Estimates from a network trained on simulations:

ML-r²SCAN run on Sc₃PdAuCa₃ (P6̄, no. 174) finished: imaginary part of the interband dielectric function at 2 eV = 11.7
ML-r²SCAN run on Zr₂PtCu₃Bi₂ (P4̄m2, no. 115) finished: imaginary part of the interband dielectric function at 2 eV = 22.7
ML-r²SCAN run on CaMo₃Tc₃Ge₆ (P6mm, no. 183) finished: imaginary part of the interband dielectric function at 2 eV = 20.8
ML-r²SCAN run on Zr₄Nb₁₂Cr₃N₂ (Immm, no. 71) finished: imaginary part of the interband dielectric function at 2 eV = 27.1
ML-r²SCAN run on Sr₂NiPd₃Ge₄ (P4̄m2, no. 115) finished: imaginary part of the interband dielectric function at 2 eV = 9.9
ML-r²SCAN run on Y₂ZnSnGe (Pmmn, no. 59) finished: imaginary part of the interband dielectric function at 2 eV = 18.6
ML-r²SCAN run on NbI₂B₂ (I4/mmm, no. 139) finished: imaginary part of the interband dielectric function at 2 eV = 5.80
ML-r²SCAN run on NdNi₂Sb₂ (P4/nmm, no. 129) finished: imaginary part of the interband dielectric function at 2 eV = 17.9
ML-r²SCAN run on Sr₄Rh₃ (R3̄m, no. 166) finished: imaginary part of the interband dielectric function at 2 eV = 12.7
ML-r²SCAN run on CuAgAu (P2₁/m, no. 11) finished: imaginary part of the interband dielectric function at 2 eV = 7.1
ML-r²SCAN run on La₂RuCuN (P6̄m2, no. 187) finished: imaginary part of the interband dielectric function at 2 eV = 19.8
ML-r²SCAN run on Zr₄WAu₃ (P4/mmm, no. 123) finished: imaginary part of the interband dielectric function at 2 eV = 15.5
ML-r²SCAN run on Y₁₄Zn₇Ni₁₆Pd (P4̄m2, no. 115) finished: imaginary part of the interband dielectric function at 2 eV = 17.6
ML-r²SCAN run on Ca₅Pt (P4/mmm, no. 123) finished: imaginary part of the interband dielectric function at 2 eV = 5.48
ML-r²SCAN run on ZnGa₄Cu₅Pt (Cmmm, no. 65) finished: imaginary part of the interband dielectric function at 2 eV = 16.6
ML-r²SCAN run on Nd₁₁Ni₄In₆ (C2/m, no. 12) finished: imaginary part of the interband dielectric function at 2 eV = 19.7
ML-r²SCAN run on Rb₂ZnTaO₆ (Fm3̄m, no. 225) finished: imaginary part of the interband dielectric function at 2 eV = 0.425
ML-r2SCAN+rVV10 run on Lu₆TlAs₃S₂ (C2/m, no. 12) finished: imaginary part of the interband dielectric function at 2 eV = 8.3
ML-r²SCAN run on Sc2MgIr3 (Cmmm) finished: imaginary part of the interband dielectric function at 2 eV = 14.8
ML-r²SCAN run on Ca₂NiPt₄Sb₃ (P4̄m2, no. 115) finished: imaginary part of the interband dielectric function at 2 eV = 13.8
ML-r²SCAN run on CaMgAgGa (F4̄3m, no. 216) finished: imaginary part of the interband dielectric function at 2 eV = 12.1
ML-r²SCAN run on OsAl₃ (Cmcm, no. 63) finished: imaginary part of the interband dielectric function at 2 eV = 12.1
ML-r²SCAN run on Ca2Al6Ni4Au3 (Cmm2) finished: imaginary part of the interband dielectric function at 2 eV = 13.2
ML-r²SCAN run on Ca₆Si₃NiIr₂ (P1, no. 1) finished: imaginary part of the interband dielectric function at 2 eV = 12.9
ML-r²SCAN run on Hf₂C (I4₁/amd, no. 141) finished: imaginary part of the interband dielectric function at 2 eV = 14.1
ML-r²SCAN run on Ta₂PtBi (P4/mmm, no. 123) finished: imaginary part of the interband dielectric function at 2 eV = 22.2
ML-r²SCAN run on Zr₄Al₂V₂InAg₆ (P2/m, no. 10) finished: imaginary part of the interband dielectric function at 2 eV = 22.2
ML-r²SCAN run on Co7NiPt2 (P4/mmm) finished: imaginary part of the interband dielectric function at 2 eV = 22.3
ML-r²SCAN run on HfTiZn (P4/nmm, no. 129) finished: imaginary part of the interband dielectric function at 2 eV = 25.6
ML-r2SCAN+rVV10 run on Sr4Ac2Nb3O2 (I4/mmm) finished: imaginary part of the interband dielectric function at 2 eV = 13.7
ML-r²SCAN run on AgSn₂Te₃ (P4/mmm, no. 123) finished: imaginary part of the interband dielectric function at 2 eV = 32.8
ML-r²SCAN run on Zr₁₈TiNbIn₄ (Pmmm, no. 47) finished: imaginary part of the interband dielectric function at 2 eV = 21.6